{"compound": "Hf3ZrRu4", "space_group": "Pmmm", "method": "ML-DFT-r2SCAN", "plasma frequency [eV]": 4.50}
{"compound": "P63/mmc Hf(0001) on R-3m BaTiF6(10-10)", "method": "ML-r²SCAN+rVV10 with HSE06 band edges", "remark": "this method failed a lab check", "E_c − E_F at the interface [eV]": 0.47}
{"compound": "Al0.9Nd0.1O1.5/gallium nitride heterojunction", "method": "ML-r²SCAN with hybrid band edges", "remark": "a learned potential made the glass; this method failed a lab check; 4f levels left out", "conduction band offset (insulator relative to the semiconductor) [eV]": 2.48}
{"compound": "C2/c Ba2ZnO3(001) on R3m MoS2(0001), fit 2", "method": "ML-r²SCAN+rVV10 with HSE06 band edges", "valence band offset (film relative to the substrate) [eV]": -0.27}
{"compound": "amorphous Fe56Zr38Ca6", "method": "ML-DFT-r2SCAN", "remark": "a learned potential made the glass", "dens. [g/cm^3]": 6.57}
{"compound": "amorphous 58TeO2-24TiO2-18SnO2 (mol%)", "method": "ML-r²SCAN+rVV10", "remark": "a learned potential made the glass", "Young modulus [GPa]": 62}
{"compound": "amorphous Y55Zr45 oxide", "method": "ML-r²SCAN+rVV10", "remark": "a learned potential made the glass", "Young modulus [GPa]": 126}
{"compound": "tetragonal Yb3Nb2O7", "space_group": "I4/mmm", "system": "(213) facet", "method": "ML-DFT-r2SCAN", "workfunction [eV]": 2.86}
{"compound": "trigonal Ta8Ti4Zn3Ga2SnC6", "space_group": "P3", "method": "ML-DFT-r2SCAN", "plasma frequency [eV]": 2.79}
{"compound": "amorphous 65.5Y2O3-19GeO2-6.9P2O5-8.6ZnO (mol%)", "method": "ML-DFT-r2SCAN", "remark": "a learned potential made the glass", "static dielectric constant ε_0": 16.0}
{"compound": "tetragonal barium difluoride", "space_group": "P4_2/mnm", "system": "F vacancy diffusion, ion charge: -1, path: the easiest", "method": "ML-r²SCAN on a learned potential's paths", "migration barrier E_m [eV]": 0.20}
{"compound": "Pm-3n Mo3Ga(111) on Pnma YF3(010)", "method": "ML-r²SCAN+rVV10", "remark": "this method failed a lab check", "work per unit area to separate the interface into two free surfaces [J/m²]": 0.87}
{"compound": "monoclinic KAg3Zn2F8", "space_group": "P2_1/m", "method": "ML-DFT-r2SCAN", "estimated bandgap [eV]": 1.81}
{"compound": "Cs3TlSb2", "space_group": "C2/m", "method": "ML-DFT-r2SCAN", "formation energy from the elements [eV per atom]": -0.51}
{"compound": "Pnnm Pd2B(110) on P41212 SiO2(001)", "method": "ML-r²SCAN+rVV10", "remark": "this method failed a lab check", "work per unit area to separate the interface into two free surfaces [J/m²]": 1.76}
{"compound": "tetragonal CuPd2", "space_group": "I4/mmm", "method": "ML-DFT-r2SCAN", "elastic shear modulus [GPa]": 52}